Estimated by a model fitted to DFT

According to ML-predicted HSE06, C on interstitial sites [-2] in GaAs (zinc-blende) has a migration barrier of 1.09 eV.

According to ML-estimated r2SCAN, interstitial Mo atoms carrying total charge +6 in In2O3 (bixbyite) has a migration energy of 1.76 eV.

At the estimated r2SCAN level, the 0 state of diffusing C interstitials in wurtzite BeO shows a rate-limiting migration barrier of 2.07 eV.

According to surrogate r2SCAN, N migration by the vacancy mechanism in SiC (space group F-43m) (3C, on Si's site, paired with a vacancy of Si, charge -1) has a migration barrier of 5.82 eV.